# A fitted model's guesses for possibly hypothetical materials

ML-r²SCAN+rVV10 run on two-layer La₂PI₂ slab (remark: this method failed a lab check) finished: work of separation = 0.207 J/m2
ML-r²SCAN+rVV10 with HSE06 band edges run on Au(001) in contact with BiOCl(001) finished: n-type Schottky barrier = 0.23 eV
ML-r²SCAN+rVV10 run on BaAg₂SnO₂S₂ (No. 5), for T = 300 K finished: k_L (no isotope scattering) = 0.85 W m-1 K-1
ML-r²SCAN and r²SCAN+rVV10 run on In₃Ag₂GeSbTe₆ (No. 1) finished: ε_s = 15.4